Surrogate-model predictions

Formula; Case; Functional; Result
monoclinic HfO2; Nb in place of one Hf atom paired with W on the Hf site; ML-estimated HSE06; binding energy (positive if they attract) (Nb_Hf(0) + W_Hf(0) → Nb_Hf–W_Hf(0)) 0.05 eV
α-quartz SiO2; Na_Si substitution paired with a fluorine atom at an interstitial site; estimated HSE06; binding energy (attraction positive) for Na_Si(+1) + F_i(0) → Na_Si–F_i(+1) 2.22 eV